ML-r²SCAN+rVV10 with HSE06 band edges gives cubic Pt(100) deposited on trigonal MgCl<sub>2</sub>(0001) (remark: this method failed a lab check) an electron barrier of 3.0 eV.

ML-r²SCAN+rVV10 with HSE06 band edges predicts that cubic PrCd(100) deposited on tetragonal SrTiN<sub>2</sub>(001) (remark: this method failed a lab check; 4f levels left out) has an electron barrier of 0.0 eV.

ML-r²SCAN+rVV10 with HSE06 band edges predicts that Fm-3m PaN(100) on Pnma CaMnO3(010) (remark: this method failed a lab check) has an electron barrier of -0.2 eV.

ML-r²SCAN+rVV10 with HSE06 band edges gives cubic ZrN(100) deposited on orthorhombic InS(101) (remark: this method failed a lab check) an electron barrier of 0.3 eV.

ML-r²SCAN+rVV10 with HSE06 band edges predicts that cubic Ir(110) deposited on tetragonal PrOI(001) (remark: this method failed a lab check; 4f levels left out) has an electron barrier of 1.5 eV.

ML-r²SCAN+rVV10 with HSE06 band edges predicts that cubic CoSi<sub>2</sub>(111) deposited on tetragonal AgAlTe<sub>2</sub>(110), fit 2 (remark: this method failed a lab check) has an electron barrier of 1.0 eV.

ML-r²SCAN+rVV10 with HSE06 band edges gives Pm-3m Ni3Ge(111) on Fm-3m Ar(111), fit 4 (remark: this method failed a lab check) an electron barrier of 4.1 eV.

ML-r²SCAN+rVV10 with HSE06 band edges gives cubic Rh(100) deposited on tetragonal ZnSiAs<sub>2</sub>(101) (remark: this method failed a lab check) an electron barrier of 1.3 eV.